Machine-learning estimates, not calculations

ML-predicted hybrid DFT (HSE06) gives the complex formed by a niobium atom occupying a gallium lattice site and an iron interstitial in zincblende GaP (F-43m, cubic) (remark: shallow levels aren't counted) a transition level above valence band (+1/0) of 1.19 eV.
ML-hybrid DFT (HSE06) predicts that the complex formed by a gallium atom occupying a zinc lattice site and a fluorine interstitial in zincblende ZnS (F-43m, cubic) has a binding energy (positive if they attract) (Ga_Zn(+1) + F_i(-1) → Ga_Zn–F_i(0)) of 0.66 eV.
ML-estimated hybrid DFT (HSE06) gives the complex formed by a nitrogen atom occupying an oxygen lattice site and a missing copper atom in cuprite (Cu2O) (remark: shallow levels aren't counted) a transition level above valence band (0/-1) of 0.96 eV.
ML-estimated hybrid DFT (HSE06) gives Mg on Si's site next to O on Si's site in 4H-SiC (P63mc) (remark: shallow levels aren't counted) a transition level above valence band (-1/-2) of 2.18 eV.